These calculated values have been blurred a little, so none is exact

- wurtzite GaN (P63mc), Li_Ga-S_N pair: approximate HSE06 binding energy (attraction positive) for Li_Ga(-1) + S_N(+1) → Li_Ga–S_N(0) 1.82 eV
- rock-salt MgO, vacant Mg site adjacent to F occupying one O site: approximate HSE06 binding energy (positive if they attract) (between neutral defects) 6.86 eV
- β-Si3N4, Al on Si's site next to B on Si's site: approximate HSE06 binding energy, neutral complex from neutral partners 0.91 eV
- α-Al2O3, Ge substituting for Al in the first coordination shell of Hf substituting for Al: approximate HSE06 binding energy (attraction positive) for Ge_Al(+1) + Hf_Al(+1) → Ge_Al–Hf_Al(+2) -0.63 eV
- ZB GaAs, Be_Ga-V_Ga pair: approximate HSE06 (remark: Be_Ga–v_Ga can rearrange into a lower defect; v_Ga can rearrange into a lower defect) binding energy evaluated at mid-gap -0.49 eV
- α-quartz SiO2, nearest-neighbour pair of a single K interstitial and Al occupying one Si site: approximate HSE06 defect-pair binding energy for Al_Si(-1) + K_i(+1) → Al_Si–K_i(0) 1.18 eV
- CaF2 (Fm-3m), O occupying one F site immediately neighbouring a single H interstitial: approximate HSE06 charge-conserving binding energy for O_F(0) + H_i(+1) → O_F–H_i(+1) 0.88 eV
- polar orthorhombic HfO2, silicon in place of one hafnium atom next to substitutional silicon on the hafnium sublattice: approximate HSE06 binding energy of the complex formed via Si_Hf(-1) + Si_Hf(-1) → Si_Hf–Si_Hf(-2) 2.23 eV
- rhombohedral LaAlO3, Hf_Al-V_O complex: approximate HSE06 binding energy (attraction positive) for Hf_Al(+1) + v_O(+1) → Hf_Al–v_O(+2) -0.06 eV
- zinc-blende ZnTe, first-neighbour pair formed by a vacancy on the Te sublattice and a vacancy on the Zn sublattice: approximate HSE06 (remark: v_Te can rearrange into a lower defect) neutral binding energy 2.99 eV
- 2H-MoS2 (P63/mmc), Cl on S's site next to W on Mo's site: approximate HSE06 binding energy associated with Cl_S(0) + W_Mo(0) → Cl_S–W_Mo(0) 0.03 eV
- bixbyite Sc2O3, complex of Al replacing a Sc atom and the O vacancy: approximate HSE06 binding energy for Al_Sc(0) + v_O(+1) → Al_Sc–v_O(+1) 0.07 eV
- 2H-WSe2 (P63/mmc), first-neighbour pair formed by a vacancy left by a missing Se atom and a single P atom replacing Se: approximate HSE06 binding energy when E_F lies at mid-gap 0.17 eV
- 4H-SiC, nearest-neighbor pair of a F_i interstitial and the Si vacancy: approximate HSE06 (remark: v_Si–F_i can rearrange into a lower defect; v_Si can rearrange into a lower defect) neutral binding energy 5.63 eV
- monoclinic Ga2O3, complex of beryllium replacing a gallium atom and fluorine replacing an oxygen atom: approximate HSE06 complex binding energy with E_F at the conduction band's bottom 0.92 eV
- cubic diamond (C), nearest-neighbour pair of a single Ge atom replacing C and Mg substituting for C: approximate HSE06 energy released by the reaction Ge_C(0) + Mg_C(-1) → Ge_C–Mg_C(-1) 0.83 eV
- zinc-blende InP (F-43m), C occupying one P site directly beside S occupying one P site: approximate HSE06 binding energy (positive if they attract) (between neutral defects) 2.25 eV
- wurtzite AlN (P63mc), Zn on Al's site next to Zn on Al's site: approximate HSE06 complex binding energy with E_F at mid-gap -0.81 eV
- zinc-blende GaP, nearest-neighbour pair of Zn occupying one Ga site and one H atom in an interstitial position: approximate HSE06 binding energy (positive if they attract) (Zn_Ga(-1) + H_i(+1) → Zn_Ga–H_i(0)) 0.99 eV
- diamond-cubic Ge (Fd-3m), 1NN complex of substitutional Al on the Ge site with a single Al atom replacing Ge: approximate HSE06 (remark: Al_Ge–Al_Ge(0) may not be converged) pair binding energy for a Fermi level at the valence band's top -0.24 eV